Approximate values from a learned model for possibly hypothetical materials

- 1L-MoSSe (Se side down) contacted by Sb(01-12): ML-r2SCAN+rVV10 with HSE06 band edges (remark: this method failed a lab check) electron barrier height 0.7 eV
- monolayer PtSe2 on Ru(10-10): ML-r2SCAN+rVV10 with HSE06 band edges (remark: this method failed a lab check) electron barrier height 1.3 eV
- monolayer WS2 on VTe2: ML-r2SCAN+rVV10 with HSE06 band edges (remark: this method failed a lab check) electron barrier height 1.1 eV
- 1L-MoSe2 contacted by CoSi2(110): ML-r2SCAN+rVV10 with HSE06 band edges (remark: this method failed a lab check) electron barrier height 0.7 eV
- monolayer GaSe on VTe2: ML-r2SCAN+rVV10 with HSE06 band edges (remark: this method failed a lab check) electron barrier height 1.4 eV
- 1L-MoSe2 contacted by Pd(111): ML-r2SCAN+rVV10 with HSE06 band edges (remark: this method failed a lab check) electron barrier height 1.0 eV
- monolayer α-In2Se3 (tetrahedral In down) on Pt3Sn(111): ML-r2SCAN+rVV10 with HSE06 band edges (remark: this method failed a lab check) electron barrier height 0.7 eV
- monolayer PtTe2 on Os(0001): ML-r2SCAN+rVV10 with HSE06 band edges (remark: this method failed a lab check) electron barrier height 1.0 eV
- monolayer BiOCl on Zr(0001): ML-r2SCAN+rVV10 with HSE06 band edges (remark: this method failed a lab check) electron barrier height 0.6 eV
- 1L-BiOCl contacted by WSi2(110): ML-r2SCAN+rVV10 with HSE06 band edges (remark: this method failed a lab check) electron barrier height -0.4 eV
- 1L-BiOBr contacted by Pd(100): ML-r2SCAN+rVV10 with HSE06 band edges (remark: this method failed a lab check) electron barrier height -0.2 eV
- monolayer WSi2N4 on Nb(110): ML-r2SCAN+rVV10 with HSE06 band edges (remark: this method failed a lab check) electron barrier height 0.5 eV